Calculated results with some random noise added

* silicon, Sb on Si's site next to interstitial N: approximate HSE06 complex binding energy, Sb_Si(+1) + N_i(0) → Sb_Si–N_i(+1) 0.44 eV
* rhombohedral LaAlO3, Sr on La's site next to a vacancy of La: approximate HSE06 binding energy of the pair in charge state -3 -0.03 eV
* molybdenite (MoS2) (space group P63/mmc), nearest-neighbor pair of a H interstitial and C on the S site: approximate HSE06 binding energy (positive if they attract) (Fermi level at the valence band's top) 1.87 eV
* m-HfO2, nearest-neighbor pair of substitutional Sn on the Hf sublattice and Ca substituting for Hf: approximate HSE06 binding energy (positive if they attract) (Ca_Hf(-2) + Sn_Hf(0) → Ca_Hf–Sn_Hf(-2)) -0.09 eV
* wurtzite GaN, cadmium in place of one gallium atom paired with a vacancy on the gallium site: approximate HSE06 (remark: Cd_Ga–v_Ga(+2) can rearrange into a lower defect; the host may rearrange around Cd_Ga–v_Ga(+2); Cd_Ga–v_Ga(+1) can rearrange into a lower defect; the host may rearrange around Cd_Ga–v_Ga(+1); Cd_Ga–v_Ga can rearrange into a lower defect) +2/+1 ionization level above the VBM 0.85 eV
* monoclinic Ga2O3, one C atom in place of a host O atom and one Ti atom in place of a host Ga atom on neighbouring sites: approximate HSE06 (remark: the host may rearrange around C_O(+2)) energy lowering upon pairing, C_O(+2) + Ti_Ga(+1) → C_O–Ti_Ga(+3) -0.25 eV
* rutile GeO2, F at an O site paired with a Ge vacancy: approximate HSE06 (remark: F_O–v_Ge can rearrange into a lower defect; v_Ge can rearrange into a lower defect) binding energy (positive if they attract) (Fermi level at mid-gap) 2.42 eV
* SiC (space group F-43m), Au migration by the interstitial mechanism, 3C, charge +1: approximate HSE06 diffusion barrier (in all three dimensions) 1.78 eV
* GaP (space group F-43m), Al atom at an interstitial site in the +3 charge state, zinc-blende: approximate r2SCAN migration enthalpy (in all three dimensions) 1.29 eV
* ZrSiO4 (space group I41/amd), La atom occupying a Zr site next to an Y_Zr substitution: approximate HSE06 complex binding energy for total charge 0 0.53 eV
* wurtzite AlN (space group P63mc), O on N's site next to Ti on Al's site: approximate HSE06 0/-1 ionization level above the VBM 5.18 eV
* AlAs (space group F-43m), P on interstitial sites, q = -1, zinc-blende: approximate r2SCAN kinetic barrier to long-range diffusion (in all three dimensions) 1.09 eV
* HfSiO4, Ta atom at an interstitial site with charge +2, zircon-type, unpaired electrons: 1: approximate r2SCAN migration energy (along [0 0 1]) 0.09 eV
* Cu2O (space group Pn-3m), vacancy on the O sublattice in the first coordination shell of a vacancy on the O sublattice: approximate HSE06 binding energy in the neutral charge state 0.52 eV
* Ta (space group Im-3m), vacancy-mediated In_Ta (V_Ta partner), bcc: approximate r2SCAN activation energy for migration (in all three dimensions) 0.98 eV
* cubic BN, complex of a C atom occupying a B site and a V_N vacancy: approximate HSE06 (remark: C_B–v_N can rearrange into a lower defect; at or just beyond a band edge in HSE06) charge transition level (+3/+2) below the conduction band minimum 6.34 eV